Surrogate-model predictions for known or invented materials (not simulated directly).

Crystal; Functional; φBn [eV]
Zn(0001) on CaWO4(112) (scheelite structure); ML-r2SCAN+rVV10 with HSE06 band edges; 1.18